Machine-learning estimates, not calculations

According to ML-r2SCAN, diffusion of Pt-site Ag via Pt vacancies in fcc platinum has a migration barrier of 1.49 eV.
At the ML-r2SCAN level, S migration by the vacancy mechanism in ZnSe in F-43m (zinc-blende, on Se's site, paired with a vacancy of Se, charge 0) shows a migration barrier of 2.18 eV.
At the ML-estimated HSE06 level, Te migration by the interstitial mechanism in Al2O3 in C2/m (θ-phase, charge +2) shows a migration barrier of 0.82 eV.
According to ML-predicted HSE06, S diffusing interstitially in zircon-type hafnium(IV) silicate (neutral) has a migration barrier of 0.53 eV.